Values estimated by a neural network for possibly hypothetical materials.

With ML-DFT-r2SCAN, we obtain for monoclinic Sr5Ge4 (space group C2/m, no. 12) an ε″ (interband, 1 eV) of 8. Calculations on orthorhombic Hf4RhPd (space group Cmmm, no. 65) with ML-DFT-r2SCAN yield an ε″ (interband, 1 eV) of 31. Calculations on tetragonal PdAg2Ga (space group P4/mmm, no. 123) with ML-DFT-r2SCAN yield an ε″ (interband, 1 eV) of 20. Calculations on tetragonal Sr2Ir4In3Al (space group P-4m2, no. 115) with ML-DFT-r2SCAN yield an ε″ (interband, 1 eV) of 33. Calculations on tetragonal K2Na3B3 (space group P4/mcc, no. 124) with ML-DFT-r2SCAN yield an ε″ (interband, 1 eV) of 11. With ML-DFT-r2SCAN, we obtain for orthorhombic Nb2Be3Si (space group Fmmm, no. 69) an ε″ (interband, 1 eV) of 38. Calculations on Si4AuZn3 (space group Pmma) with ML-DFT-r2SCAN yield an ε″ (interband, 1 eV) of 22. Calculations on SrPt2Ga2 (space group P4/nmm) with ML-DFT-r2SCAN yield an ε″ (interband, 1 eV) of 39. With ML-DFT-r2SCAN, we obtain for hexagonal PdAl3 (space group P63/mmc, no. 194) an ε″ (interband, 1 eV) of 28. Calculations on trigonal NaIn4As3 (space group P-3m1, no. 164) with ML-r2SCAN+rVV10 yield an ε″ (interband, 1 eV) of 2.2. With ML-DFT-r2SCAN, we obtain for orthorhombic LaMg5Cu6 (space group Cmmm, no. 65) an ε″ (interband, 1 eV) of 49. Calculations on orthorhombic CrTc2B4 (space group Immm, no. 71) with ML-DFT-r2SCAN yield an ε″ (interband, 1 eV) of 46.